The following values are all machine-learning estimates of the named functional's results, rather than calculations or measurements. Some random noise has been added.

The entry for the Sb_Si substitutional defect at the interface that Si(110) forms with Hf5Ge3 (Mn5Si3 type) (remark: an idealized interface) records the ML-predicted r2SCAN segregation energy (minimum dopant energy over interface sites minus its energy within the semiconductor) as -0.9 eV.
Within ML-predicted r2SCAN, the best-site segregation energy (interface minus semiconductor interior) for one Co atom in an interstitial position at the interface of Si(001) with an overlayer of amorphous Ga0.7La0.3O1.5 (remark: an idealized interface; a learned potential made the glass) comes to about -0.3 eV.
Question: For the Pt_i defect at the junction of AuCu3 and Si(001) (remark: an idealized interface), what is the bulk-to-interface transfer energy (dopant energy at the best interface site minus that in the semiconductor) in ML-predicted r2SCAN? Answer: -0.94 eV.
Within ML-predicted r2SCAN, the segregation energy (dopant energy at the best interface site minus that inside the semiconductor) for a substitutional Zn atom at the interface of Si(001) with an overlayer of TiAl2 (remark: an idealized interface) comes to -2.0 eV.
We consider MgY on SiGe(001) with a single C atom replacing Si at the interface (remark: an idealized interface), for which the ML-predicted r2SCAN dopant segregation energy is about -0.9 eV.
When Be on a host lattice site at the plane of contact between HfGe and Si(110) (remark: an idealized interface) is treated with ML-predicted r2SCAN, the interfacial segregation energy is -2.7 eV.
The best-site segregation energy for the Al_i defect at the interface of amorphous Sc0.8Y0.2O1.5 on Si(001) (remark: an idealized interface; a learned potential made the glass), according to ML-predicted r2SCAN, is -3.05 eV.
Applied to Ni at an interstitial site placed at the MoN-on-Si(001) interface (remark: an idealized interface), ML-predicted r2SCAN gives the interface segregation energy as -0.96 eV.
The ML-predicted r2SCAN functional places the segregation energy (final minus initial energy as the dopant leaves the semiconductor interior for the best interface site) for one B atom in place of a host Si atom at the Si(111) face beneath a layer of ZrPt3 (remark: an idealized interface) at -0.2 eV.
ML-predicted r2SCAN puts the segregation energy (best interface site versus semiconductor bulk, negative values favour pile-up) for Na at an interstitial site where Cr3Ga meets Si(111) (remark: an idealized interface) at about -0.1 eV.
In ML-predicted r2SCAN, the dopant segregation energy (best interface site relative to the semiconductor interior, negative if the interface is preferred) associated with one Mg atom in place of a host Ge atom where Ta5Si3 meets Ge(001) (remark: an idealized interface) is about -2.60 eV.
With ML-predicted r2SCAN, the interfacial segregation energy for the Os (hcp)/Si(001) interface with H at an interstitial site (remark: an idealized interface) is about -2.0 eV.
The ML-predicted r2SCAN value of the interfacial segregation energy (energy at the preferred interface site, taking the semiconductor interior as zero) for an extra C atom between lattice sites at the interface of Ta3Au on Si(110) (remark: an idealized interface) is -3.8 eV.
With the ML-predicted r2SCAN functional, the solute segregation energy (energy with the dopant at its preferred interface site less that with it in the semiconductor) for the Gd5Si3/Ge(111) heterointerface hosting an interstitial Ag atom (remark: an idealized interface) works out to -2.5 eV.
System: an extra Ta atom between lattice sites at the SiGe(110) face beneath a layer of Pd (fcc) (remark: an idealized interface); functional: ML-predicted r2SCAN; best-site segregation energy: -3.67 eV.
